Learned estimates of DFT results (not first-principles results).

RuCo4Hf (F-43m, No. 216) by ML-DFT-r2SCAN → real part of the dielectric function at 633 nm -2.6